Estimates, from a fitted model

Columns: ML-estimated band gap E_g [eV]; ML-estimated formation enthalpy [eV/atom]; ML-estimated volume per atom [Å³/atom]; ML-estimated elastic modulus E [GPa]
BaBiClSe2: 1.10 -1.45 30.6 41.3
Cs2PdS6P2: 2.13 -0.83 28.8 17.7
AgBiCl6Rb2: 2.67 -1.48 30.5 23.1
Cs2Cu3O12V4: 1.40 -2.03 15.35 57
Sr2MnS5: 1.75 -1.49 22.7 61
Na2InNiF7 (Pnma): 4.90 -2.69 12.97 64
As3Ba3In4O9Tb3: 1.47 -2.39 18.81 104
Bi0.18Y0.82VO4 (I41/amd): 3.24 -2.97 13.62 123